Learned estimates of DFT results for possibly hypothetical materials (not calculations)

We ran ML-r2SCAN+U on Rb2Ni3BiO8 (R-3) and found that its Curie Weiss temperature is 21 K.